Output of a DFT surrogate (not first-principles results).

Q: What does ML-DFT-r2SCAN give for AlV2Te4 (space group #12)?
A: The stiffness coefficient c12 is 33 GPa.

Task: estimate the ML-r²SCAN+rVV10 result for BeGa2Te4 (space group #82).
Answer: stiffness coefficient c12 26 GPa

Q: What does ML-r²SCAN+rVV10 give for Si22H24Eu2O16 (space group #2)?
A: The stiffness coefficient c12 is 13 GPa.

Task: estimate the ML-DFT-r2SCAN result for Y3PtPd2In3 (space group #189).
Answer: stiffness coefficient c12 79 GPa

Task: estimate the ML-DFT-r2SCAN result for NbCoSbPt (space group #47).
Answer: stiffness coefficient c12 130 GPa

Q: What does ML-DFT-r2SCAN give for AlMgTi2 (space group #99)?
A: The stiffness coefficient c12 is 36 GPa.

Q: What does ML-DFT-r2SCAN give for TaFeAsC (space group #164)?
A: The stiffness coefficient c12 is 115 GPa.

Task: estimate the ML-r²SCAN+rVV10 result for chalcopyrite AgGaTe2.
Answer: stiffness coefficient c12 43 GPa

Task: estimate the ML-DFT-r2SCAN result for Ca7Ga3O2 (space group #183).
Answer: stiffness coefficient c12 30 GPa

Q: What does ML-DFT-r2SCAN give for Cu14AlSi (space group #38)?
A: The stiffness coefficient c12 is 118 GPa.

Q: What does ML-DFT-r2SCAN give for HfCuP2 (space group #129)?
A: The stiffness coefficient c12 is 100 GPa.

Task: estimate the ML-r²SCAN+U result for Cu3Mg(OH)6Cl2 (space group #2).
Answer: stiffness coefficient c12 35 GPa

Q: What does ML-DFT-r2SCAN give for Ti5Ge3Bi9Se26 (space group #160)?
A: The stiffness coefficient c12 is 23 GPa.

Task: estimate the ML-DFT-r2SCAN result for SrPdPtSe2 (space group #139).
Answer: stiffness coefficient c12 57 GPa

Task: estimate the ML-r²SCAN+rVV10 result for Sc6Bi2Er3Te (space group C2/m).
Answer: stiffness coefficient c12 41 GPa

Task: estimate the ML-DFT-r2SCAN result for La4MgFe2Cu (space group #166).
Answer: stiffness coefficient c12 31 GPa

Task: estimate the ML-r²SCAN+rVV10 result for Pd2RhTe6 (space group #162).
Answer: stiffness coefficient c12 51 GPa

Q: What does ML-r²SCAN+rVV10 give for Ag6TaNbS8 (space group #115)?
A: The stiffness coefficient c12 is 17 GPa.

Q: What does ML-DFT-r2SCAN give for Zr2SiIr2MnAl2 (space group #115)?
A: The stiffness coefficient c12 is 90 GPa.

Task: estimate the ML-DFT-r2SCAN result for CaFeIn (space group #139).
Answer: stiffness coefficient c12 37 GPa

Task: estimate the ML-DFT-r2SCAN result for TiMn4Nb3Pd3 (space group #87).
Answer: stiffness coefficient c12 102 GPa

Task: estimate the ML-DFT-r2SCAN result for NiCo (space group R-3m).
Answer: stiffness coefficient c12 143 GPa

Q: What does ML-DFT-r2SCAN give for Mg5Hg4Au (space group P4/mmm)?
A: The stiffness coefficient c12 is 57 GPa.

Q: What does ML-DFT-r2SCAN give for La4Mg3 (space group #139)?
A: The stiffness coefficient c12 is 16 GPa.

Q: What does ML-r²SCAN+U give for Pr2Mg4Zr2V5O19 (space group P-1)?
A: The stiffness coefficient c12 is 128 GPa.

Q: What does ML-DFT-r2SCAN give for DyPtSi3 (space group #229)?
A: The stiffness coefficient c12 is 88 GPa.

Q: What does ML-DFT-r2SCAN give for SrAs2S4 (space group #1)?
A: The stiffness coefficient c12 is 18 GPa.

Task: estimate the ML-DFT-r2SCAN result for YTaPd6 (space group #123).
Answer: stiffness coefficient c12 134 GPa

Task: estimate the ML-DFT-r2SCAN result for Sr2Ta4P3 (space group #119).
Answer: stiffness coefficient c12 73 GPa

Q: What does ML-r²SCAN+rVV10 give for ZrPdSb (space group #186)?
A: The stiffness coefficient c12 is 125 GPa.

Q: What does ML-DFT-r2SCAN give for Ta21Mn7B3N9 (space group #7)?
A: The stiffness coefficient c12 is 149 GPa.

Q: What does ML-DFT-r2SCAN give for Ti2CSe (space group #194)?
A: The stiffness coefficient c12 is 87 GPa.